Predictions of a model fitted to DFT for real and hypothetical materials (not first-principles results)

1. triclinic Cs21In3Se8Br7Cl (space group P-1, #2), (-122)-oriented surface: ML-r²SCAN surface energy γ 0.2 J/m2
2. Ba5Ge3N (space group P63/mcm), (11-22) surface: ML-r²SCAN surface energy γ 0.4 J/m2
3. orthorhombic ScTaB2 (space group Pmc21, #26), (102)-oriented surface: ML-r²SCAN surface energy γ 2.7 J/m2
4. Li2CuI4 (space group P2/m), (001) surface: ML-r2SCAN+rVV10 surface energy γ 0.1 J/m2
5. MoFe3Zn6Si2 (space group P4/mmm), (001) surface: ML-r²SCAN surface energy γ 1.3 J/m2
6. Sn4H12N2O10P2V2 (space group P21/c), (001) surface: ML-r2SCAN+U+rVV10 surface energy γ 0.3 J/m2
7. monoclinic Ca4NCl5 (space group C2/m, #12), (001)-oriented surface: ML-r2SCAN+rVV10 surface energy γ 0.3 J/m2
8. cubic Y9NbSn5Bi7Ru8 (space group F-43m, #216), (110)-oriented surface: ML-r²SCAN surface energy γ 1.2 J/m2